Estimates from a network trained on simulations for real and hypothetical materials (not first-principles results)

With ML-r2SCAN+rVV10, we obtain for a (100) slab of TlGeSe3 [Pbca] an IP of 5.50 eV. Calculations on the (001) surface of Na2Mg5B4N8 [C222] with ML-r2SCAN yield an IP of 3.04 eV. With ML-r2SCAN+U, we obtain for a (10-11) slab of TlNi2WO7As [R-3] an IP of 5.94 eV. With ML-r2SCAN, we obtain for a (111) slab of Al2Sc3Lu3O12 [P-1] an IP of 6.29 eV. With ML-r2SCAN, we obtain for a (001) slab of Ga4Ta2Na2SeS9 [P-1] an IP of 3.85 eV. Calculations on a (001) slab of GaInBeS2O2 [Pnna] with ML-r2SCAN+rVV10 yield an IP of 6.71 eV. Calculations on the (11-1) surface of CsBrO3 [P2/c] with ML-r2SCAN yield an IP of 6.50 eV. Calculations on a (131) slab of GaSm4LiO8 [Cmmm] with ML-r2SCAN (remark: 4f levels left out) yield an IP of 5.96 eV. Calculations on the (10-1) surface of Al3Ca2NbN6 [C2/m] with ML-r2SCAN yield an IP of 3.69 eV. Calculations on a (100) slab of Au2LaSiS4 [I222] with ML-r2SCAN+rVV10 yield an IP of 5.71 eV. With ML-r2SCAN+rVV10, we obtain for the (001) surface of NiAu4S3 [P2] an IP of 5.61 eV. With ML-r2SCAN, we obtain for a (32-51) slab of AlGeS [R-3m] an IP of 4.96 eV. With ML-r2SCAN, we obtain for a (10-14) slab of AlKGe3O8 [R-3m] an IP of 6.39 eV. Calculations on a (010) slab of BiNaO2 [Cc] with ML-r2SCAN+rVV10 yield an IP of 4.47 eV. With ML-r2SCAN, we obtain for the (112) surface of NaGa3P2Se2 [P-4m2] an IP of 5.38 eV. Calculations on a (0001) slab of CrFeS3 [R-3] with ML-r2SCAN+U yield an IP of 6.10 eV. Calculations on a (13-3) slab of Ag4Sb3AsS9O3 [Cc] with ML-r2SCAN yield an IP of 5.69 eV. Calculations on a (001) slab of SnPr4Sr5As2O18 [P-1] with ML-r2SCAN (remark: 4f levels left out) yield an IP of 4.52 eV. With ML-r2SCAN+rVV10, we obtain for a (210) slab of MoCl6 [Pnma] an IP of 7.61 eV. Calculations on a (010) slab of ScGe3N5 [Fmmm] with ML-r2SCAN yield an IP of 5.34 eV. With ML-r2SCAN, we obtain for the (010) surface of AlSCl [Pca21] an IP of 7.94 eV. Calculations on a (001) slab of NdLi3Sr9Ba3O15 [P-1] with ML-r2SCAN (remark: 4f levels left out) yield an IP of 3.40 eV. With ML-r2SCAN, we obtain for a (211) slab of BaBr2 [Pbca] an IP of 6.67 eV. With ML-r2SCAN+U, we obtain for a (010) slab of Y2Sr5O8 [Cmcm] an IP of 3.97 eV.